Machine-learning estimates, not calculations

- NbP(101) (I41md)/CuGaSe2(101) (I-42d): ML-predicted r2SCAN+rVV10 (remark: this method failed a lab check: work of separation) work of separation 1.98 J/m²
- Sn(100) (I41/amd)/ZnSnAs2(101) (I-42d): ML-predicted r2SCAN+rVV10 (remark: this method failed a lab check: work of separation) work of separation 0.65 J/m²
- SiO2(10-10) (P3221)/NdGaO3(110) (Pnma): ML-predicted r2SCAN+rVV10 work of separation 3.17 J/m²
- TaS2(0001) (P63/mmc)/Y5Ge3(0001) (P63/mcm): ML-predicted r2SCAN+rVV10 work of separation 2.43 J/m²
- Pb(001)/TiAl-terminated Ti3AlC(001) (antiperovskite structure): ML-predicted r2SCAN+rVV10 (remark: this method has passed no lab check, and failed one on pairs that react) work of separation 1.6 J/m²
- Fd-3m YRh2(100) on R-3 SbI3(10-11): ML-predicted r2SCAN+rVV10 (remark: this method failed a lab check: work of separation) work of separation 2.18 J/m²
- SmRh(111) (Pm-3m)/PdHg(111) (P4/mmm): ML-predicted r2SCAN+rVV10 work of separation 2.93 J/m²
- YSF(0001) (P63/mmc)/SrCl2(110) (Fm-3m): ML-predicted r2SCAN+rVV10 work of separation 0.69 J/m²
- I4/mcm V5Si3(100) on Cmcm SnSe(010): ML-predicted r2SCAN+rVV10 (remark: this method failed a lab check: work of separation) work of separation 2.37 J/m²
- Ti5Si3(10-10) (P63/mcm)/Nb2C(100) (Pnma): ML-predicted r2SCAN+rVV10 work of separation 4.17 J/m²
- InBi(001) (P4/nmm)/Ge2As2Te5(0001) (P-3m1): ML-predicted r2SCAN+rVV10 (remark: this method failed a lab check: work of separation) work of separation 0.31 J/m²
- Zn(0001)/C-terminated Ti3AlC(001) (antiperovskite structure): ML-predicted r2SCAN+rVV10 (remark: this method has passed no lab check, and failed one on pairs that react) work of separation 2.24 J/m²